Properties predicted by machine learning for known or invented materials (not simulated directly)

formula  space group  method  elastic stiffness C13 [GPa]
orthorhombic Sr$_{2}$ZnSb$_{2}$  Cmc2$_{1}$  ML-r²SCAN+rVV10  23
tetragonal AcTiGe  P4/nmm  ML-r2SCAN  35
hexagonal Nb$_{3}$Rh$_{3}$GeCr$_{2}$  P$\bar{6}$2m  ML-r2SCAN  154
SiAs5  P2/m  ML-r2SCAN  12
trigonal MoNb$_{3}$In$_{2}$N$_{2}$  P3m1  ML-r2SCAN  135
trigonal LaScNb$_{6}$O$_{12}$  P$\bar{3}$1m  ML-r2SCAN  98
rhombohedral Cu$_{2}$GeSbSe$_{3}$  R3m  ML-r²SCAN+rVV10  40
tetragonal SrYPd$_{5}$Si$_{2}$  P4/mmm  ML-r2SCAN  98
ScRh4Pt3  R-3m  ML-r2SCAN  152
orthorhombic BiNi$_{3}$O$_{6}$  P2$_{1}$2$_{1}$2$_{1}$  ML-r²SCAN+U  108
monoclinic CaYIr  C2/m  ML-r2SCAN  33
Ca4Fe2Zn3  C2/m  ML-r2SCAN  19
tetragonal CaY$_{2}$Bi$_{3}$  P4/mmm  ML-r2SCAN  31
SrTh5Al3  P63/mcm  ML-r2SCAN  35
rhombohedral BiScSe$_{3}$  R3m  ML-r²SCAN+rVV10 and r²SCAN  23
NdFe4Mn8  P21  ML-r2SCAN  37